Estimates, from a fitted model

For each compound: ML-estimated fundamental gap [eV]; ML-estimated highest phonon frequency [cm-1]
In2Na4O21Te8 = 3.88 752
LaNa3Te3 = 2.26 176
RbCuHfSe3 = 1.08 218
Dy1.8Lu0.2O3 = 5.13 613
BP4 = 1.17 805
Al2Na2S6Si [Cc] = 4.05 593
Dy2HfS5 = 1.46 376
InTe0.3Se0.7 [P6_3/mmc] = 1.10 219
KLiS0.8W0.2O4 = 5.37 1191
Ga0.04In0.96As = 0.44 230
Cs3Sb0.24Bi1.76Cl9 = 3.02 300
Ca0.4Sr1.6Si [Pnma] = 1.18 240
Ag2HfS6Sb2 = 1.42 342
K15O13PbSi6Tl9 = 1.69 718
Cs6I22Rb3Sc3Si = 2.60 268
ErInN2 = 2.20 526
Al(IO3)3 = 4.26 879
Gd2Ti2S1.8Se0.2O5 = 1.70 677
ZnO0.85S0.15 = 2.89 556
Ga2Te2.3Se0.7 = 1.24 258
Bi3Cl3O7S2 = 3.20 935
CsSnI0.8Br2N0.2 = 1.51 306
La12Pb3S24Sm2 = 2.01 325
EuGa2S2Se2 = 2.39 359